* Ba14Sr7Pa6O36 (Fmm2): ML-r2SCAN meta-GGA shear modulus μ 39 GPa
* monoclinic Li$_{3}$Cu(CO$_{3}$)(PO$_{4}$) (P2$_{1}$/m): ML-r2SCAN+U shear modulus μ 33 GPa
* tetragonal MnGa$_{3}$Co$_{3}$Pt$_{13}$ (P4/nmm): ML-r2SCAN meta-GGA shear modulus μ 84 GPa
* Li2Tm2W3TeO16 (Cmm2): ML-r2SCAN meta-GGA shear modulus μ 68 GPa
* tetragonal BaCuRu$_{6}$ (P4/mmm): ML-r2SCAN meta-GGA shear modulus μ 47 GPa
* trigonal RhInO$_{3}$ (P$\bar{3}$): ML-r2SCAN meta-GGA shear modulus μ 73 GPa
* monoclinic SrSm$_{4}$Zn$_{4}$Cd$_{8}$Ni$_{2}$ (P2$_{1}$/m): ML-r2SCAN+rVV10 shear modulus μ 28 GPa
* pyrochlore La$_{2}$Mo$_{2}$O$_{7}$: ML-r2SCAN meta-GGA shear modulus μ 77 GPa